Estimates, from a fitted model

For each compound: ML-estimated mean atomic volume [Å³ per atom]; ML-estimated formation enthalpy [eV/atom]
EuFe$_3$B$_4$O$_{12}$, 9.9, -2.4
KSe$_2$NO$_4$F$_2$, 15.9, -1.1
PrNi$_2$Ge, 17.5, -0.61
BrCr$_6$K$_7$O$_{23}$, 17.0, -1.9
Li6Fe2Cu2C13N14, 14.6, -0.06
Mn$_3$Rh$_2$Ge$_3$O$_{12}$, 11.1, -1.8
BaYSn, 35, -0.73
Co0.6Ni2.4Ge, 11.5, -0.25
Mg$_4$GeSe$_6$, 24, -1.1
rhombohedral La$_2$ZnCuO$_6$ [R$\bar{3}$, No. 148], 12.0, -2.5
BC$_{11}$Cl$_2$H$_7$S, 12.3, -0.06
MgFe2TeO12, 15.4, -1.1
TmZr$_{12}$, 24, -0.06
MoC4ClO4, 17.2, -0.75
YH$_2$SO$_5$F, 11.0, -2.3
Cu(TaO$_3$)$_2$, 11.4, -2.6